# Surrogate-model predictions for materials that may not exist

Calculations on Ca3NCl3 in P21/m with ML-r²SCAN+rVV10 yield a bulk modulus of 44.1 GPa.
Calculations on monoclinic B2Be2GeO7 in No. 14 with ML-r2SCAN yield a CBM effective mass of 0.66 m₀.
With ML-r²SCAN+rVV10, we obtain for Ba3AsP2 in P-62m a hole mass of 0.93 m₀.
With ML-r2SCAN, we obtain for hexagonal AsSc2Te in No. 194 a modulus of elasticity in shear of 52 GPa.